Compound & Functional & Remark & Predicted Tauc gap [eV] \\
\hline
amorphous As7S93 & ML-r2SCAN with HSE06's shift & a learned potential made the glass; this method failed a lab check & 2.46 \\
melt-quenched amorphous Ta-Si-Al-O (cation ratio Ta:Si:Al = 57:41:2) & ML-r2SCAN with HSE06's shift & a learned potential made the glass; this method failed a lab check & 5.00 \\
melt-quenched amorphous La-Si-O (cation ratio La:Si = 63:37) & ML-r2SCAN with HSE06's shift & a learned potential made the glass; this method failed a lab check & 5.85 \\
melt-quenched amorphous germanium-tellurium-selenium (26 at.% Ge, 15 at.% Te and 59 at.% Se) & ML-r2SCAN with HSE06's shift & a learned potential made the glass; this method failed a lab check & 1.39 \\
melt-quenched amorphous Ge-Ti-Ba-O (cation ratio Ge:Ti:Ba = 45:35:20) & ML-r2SCAN with HSE06's shift & a learned potential made the glass; this method failed a lab check & 4.51 \\
melt-quenched amorphous germanium-arsenic-tellurium (6 at.% Ge, 13 at.% As and 81 at.% Te) & ML-r2SCAN with HSE06's shift & a learned potential made the glass; this method failed a lab check & 0.59 \\
amorphous Co72Te28 oxide & ML-r2SCAN with HSE06's shift & a learned potential made the glass; this method failed a lab check & 3.65 \\
melt-quenched amorphous titanium-tellurium (24 at.% Ti and 76 at.% Te) & ML-r2SCAN with HSE06's shift & a learned potential made the glass; this method failed a lab check & 0.92 \\
melt-quenched amorphous Al-Zr-Ta-O (cation ratio Al:Zr:Ta = 70:24:6) & ML-r2SCAN with HSE06's shift & a learned potential made the glass; this method failed a lab check & 5.31 \\
melt-quenched amorphous Sr₂₂.₂Ca₁₅.₉Zr₁₀.₁O₃₈.₉N₁₃ & ML-r2SCAN with HSE06's shift & a learned potential made the glass; this method failed a lab check & 3.10 \\
amorphous Ge14P10Bi69S7 & ML-r2SCAN with HSE06's shift & a learned potential made the glass; this method failed a lab check & 0.62 \\
melt-quenched amorphous In-Ga-Nb-O (cation ratio In:Ga:Nb = 41:41:18) & ML-r2SCAN with HSE06's shift & a learned potential made the glass; this method failed a lab check & 3.47 \\
melt-quenched amorphous Hf-Si-Ta-O (cation ratio Hf:Si:Ta = 62:29:9) & ML-r2SCAN with HSE06's shift & a learned potential made the glass; this method failed a lab check & 5.34 \\
amorphous Zr72P28 oxide & ML-r2SCAN with HSE06's shift & a learned potential made the glass; this method failed a lab check & 5.31 \\
melt-quenched amorphous B-P-Na-O (cation ratio B:P:Na = 65:25:10) & ML-r2SCAN with HSE06's shift & a learned potential made the glass; this method failed a lab check & 7.60 \\
melt-quenched amorphous Zr₂₆.₁Mg₁₆.₇O₃₃.₇N₂₃.₄ & ML-r2SCAN with HSE06's shift & a learned potential made the glass; this method failed a lab check & 3.32 \\
melt-quenched amorphous antimony-tellurium-selenium (5 at.% Sb, 17 at.% Te and 78 at.% Se) & ML-r2SCAN with HSE06's shift & a learned potential made the glass; this method failed a lab check & 1.01 \\
melt-quenched amorphous Si-B-K-Te-O (cation ratio Si:B:K:Te = 58:24:10:8) & ML-r2SCAN with HSE06's shift & a learned potential made the glass; this method failed a lab check & 5.18 \\
melt-quenched amorphous Si-doped Nb₂O₅ (14 cation % Si) & ML-r2SCAN with HSE06's shift & a learned potential made the glass; this method failed a lab check & 4.22 \\
melt-quenched amorphous arsenic-tellurium-sulfur (47 at.% As, 37 at.% Te and 16 at.% S) & ML-r2SCAN with HSE06's shift & a learned potential made the glass; this method failed a lab check & 0.84 \\
melt-quenched amorphous Mg/Nb-doped P₂O₅ (3 cation % Mg and 2 cation % Nb) & ML-r2SCAN with HSE06's shift & a learned potential made the glass; this method failed a lab check & 5.73 \\
amorphous Zr77Hf23 oxynitride with 49% N & ML-r2SCAN with HSE06's shift & a learned potential made the glass; this method failed a lab check & 3.02 \\
melt-quenched amorphous B₂₄.₅Si₁₇.₇O₂₈.₉N₂₈.₉ & ML-r2SCAN with HSE06's shift & a learned potential made the glass; this method failed a lab check & 4.89 \\
melt-quenched amorphous germanium-antimony-tellurium-selenium (36 at.% Ge, 7 at.% Sb, 45 at.% Te and 12 at.% Se) & ML-r2SCAN with HSE06's shift & a learned potential made the glass; this method failed a lab check & 0.53 \\
melt-quenched amorphous silver-arsenic-selenium (21 at.% Ag, 45 at.% As and 34 at.% Se) & ML-r2SCAN with HSE06's shift & a learned potential made the glass; this method failed a lab check & 0.61 \\
melt-quenched amorphous Si-La-Hf-O (cation ratio Si:La:Hf = 39:35:26) & ML-r2SCAN with HSE06's shift & a learned potential made the glass; this method failed a lab check & 6.03 \\
melt-quenched amorphous Ti-Si-Na-Zr-O (cation ratio Ti:Si:Na:Zr = 53:38:6:3) & ML-r2SCAN with HSE06's shift & a learned potential made the glass; this method failed a lab check & 4.39 \\
amorphous Si55Nb20Ti13Ni12 oxide & ML-r2SCAN with HSE06's shift & a learned potential made the glass; this method failed a lab check & 4.57 \\
amorphous Ta63Ba21Si16 oxide & ML-r2SCAN with HSE06's shift & a learned potential made the glass; this method failed a lab check & 4.88 \\
melt-quenched amorphous indium-tellurium (6 at.% In and 94 at.% Te) & ML-r2SCAN with HSE06's shift & a learned potential made the glass; this method failed a lab check & 0.51 \\
melt-quenched amorphous (Bi₀.₄₅B₀.₃Al₀.₂₅)₂O₃ & ML-r2SCAN with HSE06's shift & a learned potential made the glass; this method failed a lab check & 3.77 \\
melt-quenched amorphous Si-Sr-Al-B-O (cation ratio Si:Sr:Al:B = 54:23:20:3) & ML-r2SCAN with HSE06's shift & a learned potential made the glass; this method failed a lab check & 6.45 \\